Machine-learning estimates, not calculations

Task: estimate the ML-r²SCAN+rVV10 result for a film of LuRh2 (110) (Fd-3m) on NaBr (110) (Fm-3m) (remark: this method failed a lab check: work of separation).
Answer: work of separation per unit area 0.78 J/m²